Q: What does ML-r2SCAN+rVV10 on a learned potential's paths give for Ge migration by the interstitial mechanism in Hf12Si3GeN4 (I4/mmm) (path: the easiest)?
A: The migration energy barrier is 1.12 eV.

Task: estimate the ML-r2SCAN meta-GGA result for the La2PdSi3 (10-10) surface (#191).
Answer: WF 2.45 eV